# Approximate values from a learned model (not simulated directly)

Calculations on Au2BaMg4 (#65) with ML-DFT (r2SCAN) yield an unscreened plasma frequency of 5.27 eV.

Calculations on NaBaAgSiO4 (P212121) with ML-DFT (r2SCAN) yield a modulus of elasticity in shear of 30.8 GPa.

Calculations on the SrHfO3/PbTi0.75Zr0.25O3 heterojunction (substrate: SrZr0.5Hf0.5O3(001)) with an ML model of a dielectric-dependent hybrid + SOC (remark: this method failed a lab check) yield a CBO (PbZr0.25Ti0.75O3 − SrHfO3) of -2.54 eV.

With ML-r2SCAN+U, we obtain for MgO10V4Zn (#38) a modulus of elasticity in shear of 37.1 GPa.

With ML-r2SCAN+U, we obtain for CoF6Fr2Li (#12) a bulk elastic modulus of 33.3 GPa.

With ML-r2SCAN with HSE06 band edges, we obtain for the TaRu/Ge(111) interface (remark: this method failed a lab check) a Schottky barrier height for electrons of 0.61 eV.

Calculations on Lu2WO6(001) [P2/c] grown on Cu(111) [Fm-3m], fit 3 with ML-r2SCAN+rVV10 (remark: this method failed a lab check) yield an interfacial work of separation of 1.47 J m-2.

Calculations on O vacancy in Sr5ZnO6 (C2/m) with ML-r2SCAN with HSE06 band edges (remark: further charges may be stable) yield a (1+/0) defect level above the top of the valence band of 3.38 eV.

Calculations on Bi2PY3 (#164) with ML-r2SCAN+rVV10 yield a bulk elastic modulus of 69 GPa.

Calculations on RbAuNpS3 (Cmcm) with ML-r2SCAN+rVV10 yield an estimated energy band gap of 0.91 eV.

Calculations on GaAs0.8125P0.1875/Zn0.75Mg0.25Se on InAs(001) with ML-HSE06 + SOC (remark: this method failed a lab check) yield a CBO (Zn0.75Mg0.25Se − GaAs0.8125P0.1875) of 0.50 eV.

With ML-HSE06 on a learned potential's paths, we obtain for Sb migration by the vacancy mechanism in CaYZnSbO6 (Pc) (charge: 2, path: the easiest) a barrier height for migration of 2.44 eV.